TiN (001)/AlPO$_4$ (10$\bar{1}$2) by ML-r²SCAN+rVV10 with HSE06 band edges => Schottky barrier Φ$_n$ 1.58 eV